Learned estimates of DFT results for possibly hypothetical materials

| crystal | symmetry | functional | elastic shear modulus [GPa] |
|---|---|---|---|
| Rb₆IBr₅ | C2/m | ML-r²SCAN+rVV10 | 6.8 |
| ErFeCo₁₂B₆ | Pbam | ML-r²SCAN | 124 |